Rough figures, taken from calculations and perturbed at random

Formula & Space group & Case & Functional & Remark & Result \\
\hline
sapphire (Al2O3) & - & germanium on the aluminum site next to lanthanum at an aluminum site & approximate HSE06 & - & binding energy for all-neutral constituents 0.3 eV \\
crystalline InGaZnO4, with Ga and Zn ordered in rows & - & N on O's site next to a vacancy of O & approximate HSE06 & - & energy released by the reaction N_O(-1) + v_O(+2) → N_O–v_O(+1) 0.73 eV \\
silicon & - & substitutional Bi on the Si site and the Cl interstitial on neighbouring sites & approximate HSE06 & - & neutral complex dissociation energy 0.43 eV \\
α-quartz SiO2 & - & B on Si's site next to interstitial Cu & approximate HSE06 & - & transition level for +1/0 relative to the VBM 2.33 eV \\
4H-SiC & - & Si substituting for C paired with an O interstitial & approximate HSE06 & - & 0/-2 thermodynamic level (from VBM) 2.75 eV \\
HfO2 & Pca21 & C migration by the interstitial mechanism, polar orthorhombic, charge -2 & approximate HSE06 & - & migration barrier (along [0 0 1]) 1.03 eV \\
2H-WS2 & - & nearest-neighbour configuration of a single Re atom replacing W and a single C atom replacing S & approximate HSE06 & the donor level of Re_W is probably too deep & binding energy (positive if they attract) (Fermi level at mid-gap) 0.9 eV \\
ZrSiO4 & I41/amd & F atom occupying an O site paired with Y in place of one Zr atom & approximate HSE06 & the host may rearrange around F_O–Y_Zr(-2) & transition level above valence band (0/-2) 5.74 eV \\
bixbyite In2O3 & - & Ge_In substitution next to a hafnium atom occupying an indium site & approximate HSE06 & - & pair binding energy for a Fermi level at the conduction band's bottom -0.91 eV \\
diamond & - & B_C-O_C complex & approximate HSE06 & - & binding energy (positive if they attract) (B_C(-1) + O_C(0) → B_C–O_C(-1)) 1.61 eV \\
wurtzite AlN & - & single Ca atom replacing Al with one S atom in place of a host N atom as its nearest neighbour & approximate HSE06 & - & binding energy (positive if they attract) (between neutral defects) 4.35 eV \\
YOF & - & Ta interstitial in the +2 charge state, rhombohedral, unpaired electrons: 1 & approximate r2SCAN & In r2SCAN the search met a form with two or more host atoms on other elements' sites, 2.2 eV under the path's top & migration enthalpy (within the (0 0 1) plane) 4.23 eV \\
HfZrO4 & Pc & single W atom replacing Hf adjacent to Y at a site normally held by Hf, an ordered alloy & approximate HSE06 & some electrons of W_Hf–Y_Hf(-4) may be the host's own & transition level above valence band (-2/-4) 4.49 eV \\
zinc-blende BN & - & Si on B's site next to a vacancy of B & approximate HSE06 & v_B(-3) may not be converged & binding energy (Fermi level at the conduction band's bottom) 2.83 eV \\
monoclinic ZrO2 & - & nearest-neighbour configuration of Al occupying one Zr site and Ga at a site normally held by Zr & approximate HSE06 & the host may rearrange around Al_Zr–Ga_Zr(+2); the host may rearrange around Al_Zr(+1); the host may rearrange around Ga_Zr(+2) & equilibrium binding energy at the host's own trapped hole's level 1.78 eV \\
LaAlO3 & - & interstitial Co atom in charge state +1, rhombohedral & approximate r2SCAN & At the highest saddle the closed shell isn't the lowest electronic state; If the spin changes on the way, to 2 unpaired electrons, the barrier in r2SCAN could be as low as 1.99 eV; If the spin changes on the way, to 2 unpaired electrons, the barrier in HSE06 could be as low as 1.74 eV & hopping barrier for long-range diffusion (along [1 2 -1]) 2.93 eV \\